These notes report only estimates from a machine-learned model of what the named methods would give, not calculations or measurements. Some random noise has been added.

The stepwise interstitial binding energy obtained with ML-estimated HSE06 for a single Au interstitial attached to a vacant site bordered by two Sb in substitutional positions in Si (remark: all defects neutral) is 4.38 eV.
Turning to the Ag_i defect bound to a single In4V defect in diamond cubic Si (Fd-3m), the ML-estimated HSE06 neutral-interstitial binding energy amounts to 2.0 eV.
For a Ga_Ge-Na_i pair in zinc-blende GeSi (ordered mixed crystal), we find the ML-estimated HSE06 binding energy (positive if they attract) (between neutral defects) to be 1.3 eV.
Note on a vacant site bordered by three S and one C in substitutional positions in Ge: overall cluster binding energy (all species neutral, positive when more stable than the fully separated parts) with ML-estimated HSE06 is about 6.80 eV.
Q: What is the ML-estimated HSE06 interstitial trapping energy for Ge containing an interstitial Ta atom attached to a vacancy with four Te on neighbouring lattice sites (remark: all defects neutral)? A: about 1.42 eV.
Q: What is the ML-estimated HSE06 Eb (neutral defects, energy cost of separating the pair) for an O–H defect pair (O_Ge–H_Ge) in Ge? A: 1.51 eV.
The binding energy (positive if they attract) (between neutral defects) obtained with ML-estimated HSE06 for the (Cd_Ge + Ag_Ge) complex in α-Ge is about 0.77 eV.
The ML-estimated HSE06 number for the binding energy of the complex (neutral pair from neutral constituents, > 0 is attractive) of the $\mathrm{Zn_{i}}$–$\mathrm{Nb_{i}}$ complex in zinc-blende Si$_{0.5}$Ge$_{0.5}$ (F$\bar{4}$3m, No. 216, ordered alloy phase) is 1.06 eV.
For the complex formed when an interstitial Au atom joins a vacancy whose nearest neighbours include two In in diamond-cubic Ge (Fd-3m), the capture energy (drop in energy on adding one neutral interstitial to the neutral cluster) at the ML-estimated HSE06 level of theory is 3.6 eV.
Evaluating the cumulative binding energy for a vacancy with two In and two Bi on neighbouring lattice sites in diamond-cubic germanium (remark: all defects neutral) with ML-estimated HSE06 gives about 4.9 eV.
For a system consisting of a single O interstitial attached to a single Zn2V defect in diamond-cubic Ge (Fd-3m) (remark: all defects neutral), the ML-estimated HSE06 stepwise interstitial binding energy is about 2.2 eV.
ML-estimated HSE06 binding energy (positive if they attract) (between neutral defects) for the nitrogen-oxygen pair ($\mathrm{N_{Si}}$–$\mathrm{O_{i}}$) in zincblende GeSi (No. 216, atomically ordered alloy): 1.30 eV.
Entry for Nb on Si's site next to interstitial F in diamond cubic Si (Fd-3m): ML-estimated HSE06 pair binding energy (isolated defects minus complex) for neutral defects = 1.9 eV.
